Estimated by a model fitted to DFT

monoclinic HfO2, complex of Cd replacing a Hf atom and a Cd_Hf substitution | ML-predicted HSE06 (remark: shallow levels aren't counted) | position of the 0/-1 level above the VBM: 0.98 eV